None of the values below was calculated or measured; each is a machine-learned estimate of what the named method would yield. Some random noise has been added.

The ML-hybrid DFT (HSE06) value of the binding energy (positive if they attract) (between neutral defects) for a substitutional Zr impurity neighboring a substitutional Ti impurity in diamond cubic Si is about 2.37 eV.
ML-DFT (r2SCAN) | an interstitial sulfur atom at the PtIn2/Si (100) interface (remark: an idealized interface) | solute segregation energy (energy with the dopant at its preferred interface site less that with it in the semiconductor) | -2.0 eV
The ML-hybrid DFT (HSE06) number for the association energy for neutral pair from neutral constituents (> 0 is attractive) of the chromium-carbon pair (Cr_{Ge}–C_{i}) in zinc-blende SiGe (F-43m, alloy in an ordered configuration) is 2.4 eV.
For an iron–tantalum defect pair (Fe_Si–Ta_i) in zinc-blende Si0.5Ge0.5 (an ordered alloy), the ML-hybrid DFT (HSE06) pair binding energy (isolated defects minus complex) for neutral defects is 2.8 eV.
Note on W-terminated WC (0001) coated with RuAl (110), with hydrogen impurities at 5.5e14 cm⁻² at the boundary (remark: this method has passed no lab check, and failed one on pairs that react): relaxed work of separation (cost per unit area of detaching the film, with the impurity on the more favourable face) with ML-r2SCAN+rVV10 is 4.3 J m-2.
ML-hybrid DFT (HSE06) association energy (positive if bound) for neutral pair from neutral constituents for interstitial titanium complexed with a rhenium-on-hafnium substitution (Ti_i–Re_Hf) in ferroelectric orthorhombic hafnia: 5.8 eV.
At the ML-hybrid DFT (HSE06) level, the neutral-interstitial binding energy for the complex formed when manganese at an interstitial site joins the GaV complex in Si is about 3.2 eV.
For Se on Sb's site next to Sn on Ga's site in zinc-blende GaSb (F-43m), we find the ML-hybrid DFT (HSE06) binding energy Eb (positive if bound) for neutral defects to be 0.00 eV.
The ML-r2SCAN+rVV10 data give the film-substrate work of separation (including relaxation, with the impurity remaining on the surface where it is more stable) for Mo (110) deposited over 10.8 atoms/nm² of sulfur on CaO (110) (remark: this method failed a lab check: a work of adhesion's change between two substrates) as 0.9 J m-2.
In ML-DFT (r2SCAN), the interface segregation energy associated with hafnium at an interstitial site at the interface that SiGe (100) forms with ScSi (remark: an idealized interface) is -2.47 eV.
